Estimated by a model fitted to DFT

{"compound": "hexagonal AlB2(0001)/hexagonal WC(10-11) junction", "method": "ML-r2SCAN+rVV10", "work of separation [J/m²]": 4.3}
{"compound": "tetragonal WSi2(101)/orthorhombic AgCd2GaS4(010) junction", "method": "ML-r2SCAN+rVV10", "remark": "this method failed a lab check: work of separation", "work of separation [J/m²]": 1.3}
{"compound": "cubic YNi2(111)/rhombohedral Ba3Nb2O8(0001) junction", "method": "ML-r2SCAN+rVV10", "remark": "this method failed a lab check: work of separation", "work of separation [J/m²]": 1.5}
{"compound": "hexagonal TiSe(10-10)/cubic Ta3Al2C(100) junction", "method": "ML-r2SCAN+rVV10", "work of separation [J/m²]": 2.7}
{"compound": "I4/mcm Mo5Ge3(101) on P63/mmc Nb2GaC(0001)", "method": "ML-r2SCAN+rVV10", "work of separation [J/m²]": 4.5}
{"compound": "cubic HoMg(110)/monoclinic Pd5B2(100) junction", "method": "ML-r2SCAN+rVV10", "work of separation [J/m²]": 3.5}
{"compound": "Fm-3m ScB12(100) on Cmcm InPO4(011)", "method": "ML-r2SCAN+rVV10", "remark": "this method failed a lab check: work of separation", "work of separation [J/m²]": 2}
{"compound": "cubic Ti2C(100)/cubic ZnSe2(100) junction", "method": "ML-r2SCAN+rVV10", "remark": "this method failed a lab check: work of separation", "work of separation [J/m²]": 2.9}
{"compound": "cubic Ca(110)/cubic Na(100) junction", "method": "ML-r2SCAN+rVV10", "work of separation [J/m²]": 0.7}
{"compound": "hexagonal Os(10-10)/cubic K(110) junction", "method": "ML-r2SCAN+rVV10", "work of separation [J/m²]": 1.5}
{"compound": "orthorhombic W2C(101)/hexagonal Lu(0001) junction", "method": "ML-r2SCAN+rVV10", "work of separation [J/m²]": 4.6}
{"compound": "Pnnm PtGe2(010) on P6/mmm NdGa2(10-12)", "method": "ML-r2SCAN+rVV10", "work of separation [J/m²]": 2.2}
{"compound": "hexagonal Re(0001)/orthorhombic AlO2H(100) junction", "method": "ML-r2SCAN+rVV10", "remark": "this method failed a lab check: work of separation", "work of separation [J/m²]": 0.6}
{"compound": "hexagonal CdSe(0001)A/orthorhombic BaBr2(001) junction", "method": "ML-r2SCAN+rVV10", "work of separation [J/m²]": 0.3}
{"compound": "P63/mmc Nd(0001) on Fm-3m TaN(100)", "method": "ML-r2SCAN+rVV10", "work of separation [J/m²]": 2.2}
{"compound": "cubic TmAu(100)/orthorhombic Pb3O4(100) junction", "method": "ML-r2SCAN+rVV10", "remark": "this method failed a lab check: work of separation", "work of separation [J/m²]": 3.9}
{"compound": "Fm-3m Ac(110) on I4/mcm Pt3Ge(112)", "method": "ML-r2SCAN+rVV10", "work of separation [J/m²]": 3.9}
{"compound": "P63/mmc Ru2B3(10-10) on Fm-3m ThSe(100)", "method": "ML-r2SCAN+rVV10", "work of separation [J/m²]": 2.8}
{"compound": "tetragonal NbP(001)/cubic KF(100) junction", "method": "ML-r2SCAN+rVV10", "remark": "this method failed a lab check: work of separation", "work of separation [J/m²]": 0.5}
{"compound": "P4/mbm V3B2(100) on Immm K2PtS2(011)", "method": "ML-r2SCAN+rVV10", "remark": "this method failed a lab check: work of separation", "work of separation [J/m²]": 1.3}
{"compound": "Pmn21 Cu2HgSiSe4(010) on Cmcm AgCuS(100)", "method": "ML-r2SCAN+rVV10", "work of separation [J/m²]": 0.5}
{"compound": "Im-3m Mo(100) on I4/mmm Bi2O2Se(103)", "method": "ML-r2SCAN+rVV10", "remark": "this method failed a lab check: work of separation", "work of separation [J/m²]": 2.8}
{"compound": "cubic LaSe(100)/orthorhombic SrIn2O4(001) junction", "method": "ML-r2SCAN+rVV10", "remark": "this method failed a lab check: work of separation", "work of separation [J/m²]": 1.4}
{"compound": "cubic Ni3Si(110)/rhombohedral SrZrN2(10-14) junction", "method": "ML-r2SCAN+rVV10", "remark": "this method failed a lab check: work of separation", "work of separation [J/m²]": 2.9}